Throughout this document, values are a machine-learned model's estimates of what the named functional would produce, not calculations or measurements. Some random noise has been added.

The surrogate HSE number for the binding energy (positive if they attract) (between neutral defects) of the Br-H pair (Br_C–Hᵢ) in cubic diamond (carbon) is 2.3 eV.
Modelling ZrSi2(001) coated with In(101), with 0.55 ML of B at the boundary (remark: not checked against measurements) with surrogate r²SCAN, one finds that the work of separation is 0.8 J m-2.
Within surrogate HSE, the binding energy of the complex for neutral pair from neutral constituents (positive if bound) for an oxygen atom occupying a sulfur lattice site paired with a tellurium atom occupying a sulfur lattice site (O_{S}–Te_{S}) in zinc-blende ZnS (F4̄3m, #216) comes to 0.9 eV.
Entry for NiAl(110) on Mo2C(111) with an amount of F equivalent to 0.33 ML where the two meet (remark: not checked against measurements): surrogate r²SCAN work of separation after relaxation = about 0.7 J m-2.
Evaluating the segregation energy (best interface site versus semiconductor bulk, negative values favour pile-up) for an extra H atom between lattice sites placed at the ReSi-on-Si(111) interface (remark: an idealized interface) with surrogate r²SCAN gives about -1.44 eV.
In the case of diamond-cubic germanium containing an extra Nb atom between lattice sites attached to a dopant-vacancy complex of composition PV, the interstitial binding energy (relative to the existing neutral cluster and a distant neutral interstitial, positive if bound) from surrogate HSE is about 3.29 eV.
Within the surrogate HSE approximation, the complex binding energy (neutral defects, energy cost of separating the pair) for Au$_{i}$–Y$_{Ge}$ in zinc blende Si$_{0.5}$Ge$_{0.5}$ (ordered arrangement of the alloy atoms) takes the value 3.06 eV.
With the surrogate r2SCAN+rVV10 functional, the impurity-modified work of separation for CoAl(110) deposited over 0.50 ML of N on MgO(001) (remark: this method failed a lab check: a work of adhesion's change between two substrates) works out to 1.43 J m-2.
Question: For an interstitial W atom at the interface that Si(110) forms with HfGa3 (remark: an idealized interface), what is the solute segregation energy (energy with the dopant at its preferred interface site less that with it in the semiconductor) in surrogate r²SCAN? Answer: -1.8 eV.
In this work, the film-substrate work of separation (including relaxation, with the impurity remaining on the surface where it is more stable) for the Au(111)-on-NiSi2(110) interface carrying an amount of Ti equivalent to 1/3 ML (remark: this method has passed no lab check, and failed one on pairs that react) at the surrogate r2SCAN+rVV10 level is 2.64 J m-2.
The surrogate r²SCAN prediction for the relaxed work of separation (cost per unit area of detaching the film, with the impurity on the more favourable face) of LiCl(001) coated with Hf(0001), with P at 7.0 atoms per nm² at the boundary (remark: not checked against measurements) is 0.22 J m-2.
In the case of Cl at an interstitial site at the interface between ErGa3 and Ge(100) (remark: an idealized interface), the segregation energy (negative when the best interface site is more stable than a site inside the semiconductor) from surrogate r²SCAN is about -5.3 eV.
Density functional theory with surrogate r2SCAN+rVV10 puts the interfacial work of separation for Ta2C(01-12) covered first with an amount of P equivalent to 1/4 ML and then with TiN(001) (remark: this method has passed no lab check, and failed one on pairs that react) at 1.0 J m-2.
Estimated relaxed work of separation (cost per unit area of detaching the film, with the impurity on the more favourable face) for BaWO4(001) covered first with 7.4e14 atoms/cm² of B and then with Au(111) (remark: this method failed a lab check: a work of adhesion's change between two substrates) (surrogate r2SCAN+rVV10): 1.0 J m-2.
Entry for the Au(111)/SnO2(110) junction incorporating F impurities at 9.3e14 cm⁻² (remark: not checked against measurements): surrogate r²SCAN relaxed work of adhesion = 1.4 J m-2.
System: the F_i–Hf_i center in zinc-blende SiGe (F-43m, an ordered alloy); functional: surrogate HSE; E_bind (> 0 is attractive) for neutral defects: 1.97 eV.
Within surrogate r²SCAN, the segregation energy per dopant atom for Be on the Si sublattice sitting between the HfGe film and the Si(111) surface (remark: an idealized interface) comes to -2.7 eV.
In the surrogate r2SCAN+rVV10 description of the interface between Ca(001) and WC-terminated W2C(110) containing 0.50 ML of O (remark: this method has passed no lab check, and failed one on pairs that react), the work of separation is about 2.40 J m-2.
